Estimated by a model fitted to DFT

{"compound": "film of TiH₂(112) (I4/mmm) on KMgF₃(100) (Pm3̄m)", "method": "estimated r2SCAN+rVV10", "remark": "this method failed a lab check: work of separation", "work of interfacial separation [J/m^2]": 0.72}
{"compound": "C2/c Cu6Sn5(001) on Pm-3m LaAlO3(110)", "method": "estimated r2SCAN+rVV10", "remark": "this method failed a lab check: work of separation", "work of interfacial separation [J/m^2]": 0.99}